Machine-learning estimates for possibly hypothetical materials (not calculations):

Within ML-r2SCAN+rVV10, a-La-Si-O-N (cation ratio La:Si = 59:41, N/(N+O) = 0.16) (remark: a learned potential made the glass) is found to have a density of 5.14 g cm⁻³.
Within ML-r2SCAN+rVV10, O8SnSrV2 (No. 164) is found to have a shear elastic modulus of 28.4 GPa.